A fitted model's guesses for real and hypothetical materials (not simulated directly)

Q: What does ML-r2SCAN+U give for monoclinic MnCdAc₂O₆(001) [C2/m] (from the bulk band edges)?
A: The ionization potential is 4.32 eV.

Q: What does ML-HSE06 give for the (11-1) surface of HgF2 [P21/c] (from the bulk band edges)?
A: The ionization potential is 8.96 eV.

Q: What does ML-HSE06 give for monoclinic Sc₃CsO₅(502̄) [P2₁/m] (from the bulk band edges)?
A: The ionization potential is 5.81 eV.

Q: What does ML-r2SCAN give for monoclinic Nb₃Y₂CeO₁₂(112) [C2/c] (from the bulk band edges)?
A: The ionization potential is 4.44 eV.

Q: What does ML-r2SCAN+rVV10 give for triclinic Sn₃Cr₃Se₆O₄(212) [P1̄] (from the bulk band edges)?
A: The ionization potential is 5.40 eV.

Q: What does ML-r2SCAN give for monoclinic YSbO₄(111̄) [P2/c] (from the bulk band edges)?
A: The ionization potential is 7.56 eV.

Q: What does ML-r2SCAN+rVV10 give for monoclinic CoCdF₆·4H₂O(111) [P2₁/c] (from the bulk band edges)?
A: The ionization potential is 6.60 eV.

Task: estimate the ML-HSE06 result for the (010) surface of Ca2Mn2Pb3CO12 [P1] (from the bulk band edges).
Answer: ionization potential 6.32 eV